Estimated by a model fitted to DFT

| Crystal | Space group | System | Method | Migration energy [eV] |
|---|---|---|---|---|
| Al2O3 | C2/m | +1 state of F in interstitial configuration, θ-phase | ML-estimated HSE06 | 1.9 |